Learned estimates of DFT results for materials that may not exist (not calculations).

With ML-DFT (r2SCAN), we obtain for LiEr3Hg2 (space group Cmmm) a formation energy with spin-orbit coupling of -0.41 eV/atom.